The numbers that follow are not calculations or measurements: all are machine-learned estimates of what the specified method would give. Some random noise has been added.

Using ML-estimated r2SCAN, we find that the relaxed film-substrate work of separation for a layer of Al(111) on a substrate of Li2O(111) with B at 1.00 monolayer coverage sandwiched between them (remark: not checked against measurements) is 1.2 J/m^2.
Result for Ag(001) on V2C(110) with 5.5 atoms of F per square nanometre trapped beneath the film (remark: not checked against measurements), ML-estimated r2SCAN level, relaxed separation energy per unit area: 0.59 J/m^2.
Our ML-estimated r2SCAN estimate of the relaxed work of adhesion for an interface holding H impurities at 7.3e14 cm⁻² between Bi(0001) and NiSi2(110) (remark: not checked against measurements) is 0.10 J/m^2.
For the work of separation after relaxation of a layer of Bi(0001) on a substrate of VC(001) with 9.7 S atoms per square nanometre sandwiched between them (remark: this method has passed no lab check, and failed one on pairs that react), ML-estimated r2SCAN+rVV10 yields 0.5 J/m^2.
